Machine-learning estimates for materials that may not exist (not first-principles results):

ML-RPBE run on Zr2TaC2 (Fddd), (111) surface finished: RPBE ΔE_ads(*N) = -2.81 eV
ML-RPBE run on Sc6Ta6Nb5Cu4 (Pm), (010) surface finished: RPBE ΔE_ads(*H) = -0.95 eV